Surrogate-model predictions.

S vacancy in Nd10S19 [P42/n] (in the growth that favours it most) was studied in ML-r²SCAN with HSE06 band edges (remark: further charges may be stable), where its defect formation enthalpy with the Fermi energy at midgap equals 0.51 eV. Within an ML model of the study of adsorption in HSE06+D4 (starting from r²SCAN's structures), a (010) slab of Y3Al3Si3Ag2Pt6 [Cmcm] is found to have a ΔE_ads of N (HSE06-D4) of 0.04 eV. An O-for-P substitution (OP) in Zn2Sn2As3P [C2] (at the chemical potential limit most favorable to the defect) was studied in ML-r²SCAN+rVV10 with HSE06 band edges (remark: further charges may be stable), where its defect formation enthalpy with the Fermi energy at midgap equals 1.93 eV. crystalline W3ZrC4 on amorphous Al2O3 was studied in ML-r²SCAN (remark: a learned potential made the glass; this method failed a lab check), where its effective workfunction Φ_eff equals 3.97 eV. Zn4Si6Sn2Bi3Sb [I-42d] was studied in ML-r²SCAN+rVV10, quasi-harmonic to first order, where its average linear CTE at 300 K (r2SCAN) equals 6.8 ppm/°C. the RuIn3 (100)/Lu2O3 (100) heterojunction was studied in ML-r²SCAN+rVV10 with HSE06 band edges, where its valence-band edge of RuIn3 above that of Lu2O3 equals 3.49 eV. Within ML-r²SCAN+rVV10, Sr4Fe3IrSi4 [Pm] is found to have a ħω_p of 1.35 eV. Ru alloyed with In (T = 800 K) was studied in ML-r²SCAN, where its segregation free energy at grain boundaries (ΔF_seg) equals -0.73 eV. a Zr3Al3C5 (0001)/orthorhombic BaTiO3 (010) junction was studied in ML-r²SCAN+rVV10 (remark: this method failed a lab check), where its work of interfacial separation equals 1.92 J/m2. Within ML-r²SCAN+rVV10 with HSE06 band edges, the CaCd2Sb2 (10-11)/La2SiO5 (100) heterojunction is found to have a valence-band edge of CaCd2Sb2 above that of La2SiO5 of 3.80 eV. EuAu3(NO2)4(NO3)16 [P-1] was studied in ML-HSE06+D3, where its formation energy per atom equals -0.27 eV/atom. Ag3Sb on AlN(0001) was studied in ML-r²SCAN with HSE06 band edges (remark: this method failed a lab check), where its ΦBn equals 2.03 eV.